Crystal; Symmetry; System; Theory; Remark; Result
LaPO4 (lanthanum orthophosphate); No. 141; (100) facet; ML-r2SCAN; -; ionization potential (IP) 7.19 eV
SrMgZn2F8; No. 65; -; ML-r2SCAN; -; formation energy -3.25 eV/atom
Ti33Bi40; P4/m; (110) surface; ML-r2SCAN; -; surface energy 0.45 J/m2
Bi2Se3 homobilayer; -; -; ML-r²SCAN+rVV10; this method failed a lab check; interfacial work of separation 0.287 J/m2
Zr16Os4PdF3; No. 139; -; ML-r2SCAN; -; shear modulus G 56 GPa
TaSi2 on CdSe(10-10); -; -; ML-r2SCAN; -; interface energy per unit area 1.58 J/m2
Dy2ScGe2; No. 127; -; ML-PBEsol; -; B_0 86 GPa
Cs2BeGeTe4; No. 9; -; ML-vdW-DF-cx; -; estimated electronic band gap 0.64 eV